Machine-learning estimates, not calculations

tetragonal lanthanum fluorosulfide (101) covered by hexagonal Sc₅Ge₃(101̄0); surrogate r²SCAN+rVV10 (remark: this method failed a lab check: work of separation); work of separation 1.8 J/m²
Cmce Ga(001) on Fm-3m Co2MnSi(110); surrogate r²SCAN+rVV10; work of separation 2.7 J/m²
orthorhombic Sr₃SiO(100) covered by orthorhombic Fe₃Al₂Si₄(010); surrogate r²SCAN+rVV10 (remark: this method failed a lab check: work of separation); work of separation 1.5 J/m²
cubic Co₂MnGa(111) covered by trigonal platinum ditelluride (0001); surrogate r²SCAN+rVV10; work of separation 2.4 J/m²
Fm-3m Co2FeAl(111) on P63/mmc Zr3Al3C5(0001); surrogate r²SCAN+rVV10; work of separation 3.2 J/m²
trigonal silver subfluoride (101̄0) covered by tetragonal ditungsten boride (211); surrogate r²SCAN+rVV10; work of separation 2.4 J/m²
orthorhombic copper antimony disulfide (100) covered by tetragonal niobium phosphide (001); surrogate r²SCAN+rVV10 (remark: this method failed a lab check: work of separation); work of separation 3.1 J/m²
I41md NbAs(103) on R-3m Ti5Al2C3(0001); surrogate r²SCAN+rVV10; work of separation 3.7 J/m²
orthorhombic silver copper sulfide (010) covered by cubic platinum diphosphide (100); surrogate r²SCAN+rVV10; work of separation 1.6 J/m²
monoclinic CuAl(101̄) covered by tetragonal dihafnium silicide (101); surrogate r²SCAN+rVV10; work of separation 3.4 J/m²
Rh(001) on TiSi-ended Ti5Si3(0001) (Mn5Si3 structure); surrogate r²SCAN+rVV10 (remark: this method has passed no lab check, and failed one on pairs that react); work of separation 5.3 J/m²
tetragonal BST50(110) [perovskite (100)] covered by cubic nickel disilicide (110); surrogate r²SCAN+rVV10 (remark: this method failed a lab check: work of separation); work of separation 1.1 J/m²
C2 Ni5Ge3(100) on Fm-3m Co2FeAl(111); surrogate r²SCAN+rVV10; work of separation 4.1 J/m²
trigonal CaZn₂P₂(101̄1) covered by tetragonal ditantalum boride (101); surrogate r²SCAN+rVV10 (remark: this method failed a lab check: work of separation); work of separation 2.7 J/m²
rhombohedral bismuth(011̄5) covered by trigonal hafnium ditelluride (0001); surrogate r²SCAN+rVV10; work of separation 0.3 J/m²
monoclinic zinc metasilicate (100) covered by cubic Cu₃Au(111); surrogate r²SCAN+rVV10 (remark: this method failed a lab check: work of separation); work of separation 1.2 J/m²
orthorhombic Na₂PtO₂(001) covered by tetragonal neodymium oxychloride (001); surrogate r²SCAN+rVV10; work of separation 0.4 J/m²
cubic TmNiSb(110) covered by cubic boron nitride (110); surrogate r²SCAN+rVV10; work of separation 1.4 J/m²
cubic gallium antimonide (110) covered by cubic strontium chloride (110); surrogate r²SCAN+rVV10; work of separation 0.3 J/m²
hexagonal osmium(0001) covered by cubic vanadium dihydride (111); surrogate r²SCAN+rVV10; work of separation 4.2 J/m²
hexagonal zinc oxide (0001)A covered by cubic NiMnSb(111); surrogate r²SCAN+rVV10 (remark: this method failed a lab check: work of separation); work of separation 3 J/m²
P-43m Cu3TaTe4(110) on P-4m2 AlInAs2(112) [zincblende (110)]; surrogate r²SCAN+rVV10; work of separation 0.7 J/m²
trigonal ditantalum nitride (101̄0) covered by cubic niobium(110); surrogate r²SCAN+rVV10; work of separation 4.3 J/m²
tetragonal V₃B₂(110) covered by cubic YIr₂(111); surrogate r²SCAN+rVV10; work of separation 4.2 J/m²